{"formula": "Mg2SrGe2", "sg": "I4/mmm", "case": "neutral strontium vacancy, Sr-rich", "xc": "ML-r2SCAN meta-GGA", "formation energy [eV]": 2.5}
{"formula": "K4SiO4", "sg": "P21/m", "case": "neutral O vacancy, O-rich", "xc": "ML-HSE06 hybrid DFT", "formation energy [eV]": 5.6}